Machine-learning estimates, not calculations

Compound, Case, Functional, Remark, Transition level above valence band (+3/+2) [eV]
4H-SiC, substitutional nitrogen on the carbon sublattice paired with zirconium replacing a carbon atom, ML-estimated HSE06, shallow levels aren't counted, 0.42